Machine-learning estimates, not calculations

monoclinic HfO2, complex of a Mg atom occupying a Hf site and an extra, interstitial Ni atom / ML-predicted HSE06 (remark: shallow levels aren't counted) / ε(-1/-2) above the valence band maximum 3.9 eV